Machine-learning estimates, not calculations

estimated HSE06 gives Mg on Ga's site next to Zr on Ga's site in hexagonal GaN a binding energy for all-neutral constituents of 3.6 eV.